None of the values below was calculated or measured; each is a machine-learned estimate of what the named method would yield. Some random noise has been added.

For AlAs (F-43m) with interstitial W sitting right next to the Zr interstitial, surrogate HSE06 gives the neutral-pair binding energy as 1.5 eV.
Here the pair binding strength (energy by which the neutral pair lies below its separate neutral constituents) for substitutional F on the O site immediately neighbouring one Fe atom in an interstitial position in cuprite Cu2O is given by surrogate HSE06 as about 1.45 eV.
Surrogate HSE06 predicts the pair binding energy for Te occupying one O site and Mn at an interstitial site on neighbouring sites in HfSiO4 (I41/amd) (remark: all defects neutral) to be 0.1 eV.
Modelling C at a site normally held by O paired with one Bi atom in place of a host Y atom at nearest-neighbour distance in bixbyite Y2O3 with surrogate HSE06, one finds that the pairing energy (isolated neutral defects minus neutral pair, positive if bound) is 4.5 eV.
Property: binding energy (energy released when two neutral defects form a neutral pair); system: the Zr_i defect paired with Ru on the Sn sublattice at nearest-neighbour distance in SnO; surrogate HSE06 value: 3.13 eV.
Based on surrogate HSE06, the pair binding energy for Na on the Ga sublattice adjacent to Mn at an interstitial site in In0.5Ga0.5As, with In and Ga in alternate (001) planes (the real alloy is mostly random) (remark: all defects neutral) is estimated at about 1.8 eV.
Q: What is the surrogate HSE06 pair binding energy (energy of the isolated neutral defects minus that of the neutral pair) for Pt at an interstitial site taken up by an empty Ga lattice site in crystalline InGaZnO4, with Ga and Zn ordered in rows? A: 6.8 eV.
Question: For one Zn atom in an interstitial position with the Al_i defect as its nearest neighbour in BN (F-43m) (remark: all defects neutral), what is the pairwise binding energy in surrogate HSE06? Answer: 1.1 eV.
We consider the Sc-on-Hf substitution adjacent to one Ru atom in an interstitial position in monoclinic HfO2 (remark: all defects neutral), for which the surrogate HSE06 defect-pair binding energy is about 4.73 eV.
The surrogate HSE06 data give the binding energy (drop in energy from two distant neutral defects to one neutral pair) for the first-neighbour pair formed by a single La vacancy and substitutional Ga on the La site in hexagonal La2O3 as -0.1 eV.
The surrogate HSE06 result for the neutral-pair binding energy of substitutional Se on the Te site and an interstitial O atom in adjacent positions in the CdTe (F-43m) lattice is about 0.12 eV.
Within the surrogate HSE06 approximation, the binding energy (separated minus paired, all defects neutral) for a defect pair in Si3N4 (P63/m) with a single Pd atom replacing Si next to one S atom in place of a host N atom takes the value 5.78 eV.
